Formula & Symmetry & Case & Theory & Remark & Result \\
\hline
a-Si-Al-B-O (cation ratio Si:Al:B = 76:15:9) & - & - & ML-r²SCAN & a learned potential made the glass & zero-frequency dielectric constant 4.1 \\
Ge4FeRu3O14 & R-3m, No. 166 & neutral O-site vacancy, O-rich & ML-r²SCAN & - & E_form 3.3 eV \\
cubic Cs2GeF6 (110)/rhombohedral GeTe (11-20) interface, fit 2 & - & - & ML-r²SCAN+rVV10 & this method failed a lab check & ideal work of separation (W_sep) 0.2 J/m² \\
Tb2Y3H5Br10 & P21/c, No. 14 & (102) face & ML-r²SCAN & - & surface formation energy 0.2 J/m² \\